Values estimated by a neural network.

ML-r2SCAN run on V2SiO6 [C2, no. 5], at 300 kelvin finished: κL (isotopically pure) = 10.1 W/m-K
ML-r²SCAN+rVV10 run on 1L h-BN in contact with AuAl2(111) finished: unrelaxed W_sep = 0.30 J/m2
ML-r2SCAN run on (101)-oriented intermetallic NbVPd4 surface [C2/m, no. 12] finished: E_surf = 1.99 J/m2
ML-r²SCAN+rVV10 run on (001)-oriented HfVO4F surface [P4/n, no. 85] finished: E_vac − E_VBM = 8.95 eV
ML-r²SCAN with hybrid band edges run on a-La0.8Si0.2O1.6 deposited on InGaP2 (remark: a learned potential made the glass; this method failed a lab check) finished: conduction-band offset ΔEc (La0.8Si0.2O1.6 minus InGaP2) = 2.21 eV
ML-HSE06 run on PbCN2 [Pnma], Al on Pb's site (remark: further charges may be stable) finished: ε(+1/0) − Ev = 2.27 eV
ML-r²SCAN on a learned potential's paths run on TlAgV2O6 (thallium silver vanadium oxide) [C2/c, no. 15], migration of the vanadium vacancy, ion charge: 2, path: the easiest finished: diffusion energy barrier = 1.61 eV
ML-r²SCAN+rVV10 run on elemental bismuth (Bi) [R-3m, no. 166], Ga in dilute solid solution finished: solution energy referenced to the solute's elemental chemical potential = 0.59 eV
an ML model of the study of a defect (r²SCAN+rVV10, against HSE06's band edges) run on SrAgSF [P4/nmm, no. 129], Y incorporated on the Sr sublattice (remark: further charges may be stable) finished: defect formation enthalpy at mid-gap EF under the growth conditions most favourable to the defect = 0.65 eV
ML-r2SCAN run on amorphous Zn25.4Ga14.7In2.2Si2.2O55.4 (remark: a learned potential made the glass) finished: static relative permittivity = 11.9
ML-HSE06 run on silver gallate (AgGaO2) [P-6m2, no. 187], O vacancy (remark: further charges may be stable) finished: ε(0/-1) − Ev = 2.18 eV
ML-r²SCAN+rVV10 run on 1L ZrSe2 in contact with Ta(111) finished: unrelaxed W_sep = 2.25 J/m2
ML-r2SCAN run on Bi2Te2S [P63mc], (10-11) surface finished: E_vac − E_VBM = 5.28 eV
ML-r2SCAN run on crystalline ZrC on amorphous Al2O3 (remark: a learned potential made the glass) finished: rigid work of separation = 1.63 J/m2
ML-r²SCAN+U run on K2As3O8 [P4bm, no. 100] finished: CBM effective mass = 1.26 mₑ
ML-r2SCAN run on amorphous cobalt-iron-titanium (68 at.% Co, 17 at.% Fe and 15 at.% Ti) (remark: a learned potential made the glass) finished: formation energy per atom (E_form) = -0.01 eV atom⁻¹
ML-r2SCAN run on Y2(GeN2)3 [C2/m, no. 12], neutral Ge vacancy, Ge-rich regime finished: formation energy = 4.65 eV
ML-r2SCAN run on FrLiAl4Sb2Te2Se2 [P-421m, no. 113] finished: direction-averaged phonon thermal conductivity of the isotopically pure crystal at 300 K from the Boltzmann transport equation with r2SCAN = 2.90 W/m-K
ML-r2SCAN run on Li4VO4Cl [Cc, no. 9] finished: electronic part of the relative permittivity at the r²SCAN level = 2.80
ML-r2SCAN run on (3-1-24)-oriented Sc7NBr12 surface [R-3, no. 148] finished: E_ads(F) from r2SCAN = -2.47 eV
ML-HSE06 run on silver aluminum disulfide (AgAlS2) [I-42d, no. 122], S-on-Al antisite (remark: further charges may be stable) finished: ε(0/-1) − Ev = 1.33 eV
ML-r²SCAN+rVV10 with HSE06 band edges run on Zn(0001)/MgF2(101) stack finished: φBn = 2.88 eV
ML-r2SCAN run on amorphous Sb25Ge26Te49 (remark: a learned potential made the glass) finished: static relative permittivity = 40.9
ML-r2SCAN run on (111)-oriented Ce2SiO4 surface [Fd-3m, no. 227] finished: E_surf = 0.84 J/m2
ML-r²SCAN+U run on LiCaCoF6 (lithium calcium cobalt fluoride) [C2/c, no. 15] finished: enthalpy of formation = -3.11 eV atom⁻¹
ML-r²SCAN+rVV10 with HSE06 band edges run on I-42d AgAlSe2(101) on P63mc CdS(11-20) finished: VBM of AgAlSe2 relative to CdS = 0.59 eV
ML-r2SCAN run on amorphous K9Si4Se44Te43 (remark: a learned potential made the glass) finished: static relative permittivity = 21.7
ML-r2SCAN run on amorphous Sr51B37Si12 oxide (remark: a learned potential made the glass) finished: static relative permittivity = 9.4
ML-r2SCAN run on Ca16In5Pt9Rh2 [Immm], (011) surface finished: work function φ = 2.92 eV
ML-r2SCAN run on Li2Ba2S3 [C2/m], (111) surface finished: E_surf = 0.43 J/m2
ML-r²SCAN+rVV10 run on amorphous Si76Ba24 oxide (remark: a learned potential made the glass) finished: Young's modulus = 55 GPa
ML-HSE06 run on Pb2InI5 (lead indium iodide) [I4/mcm, no. 140] finished: electronic dielectric constant = 7.12